Machine-learning estimates, not calculations

crystal, functional, separation work [J m⁻²]
orthorhombic Zr2Se(100) covered by cubic ruthenium aluminide (110), ML-estimated r2SCAN+rVV10, 2.6